ScNi3Co2 (space group P6/mmm); ML-r2SCAN; bulk modulus B: 169 GPa
K2Ga4Hg2Te3Se8 (space group P-1); ML-r2SCAN; bulk modulus B: 18.4 GPa
Zn2NbIn (space group Fm-3m); ML-r2SCAN; bulk modulus B: 126 GPa
Rb2HfSe3 (space group C2/c); ML-r2SCAN+rVV10; bulk modulus B: 23.8 GPa
Li7Ti16N24 (space group Pmmm); ML-r2SCAN; bulk modulus B: 210 GPa
Hf2Co2Ge5 (space group I4/mcm); ML-r2SCAN; bulk modulus B: 149 GPa
Y2GaP (space group Pma2); ML-r2SCAN; bulk modulus B: 83 GPa
Pt5SbSe3 (space group Pc); ML-r2SCAN; bulk modulus B: 139 GPa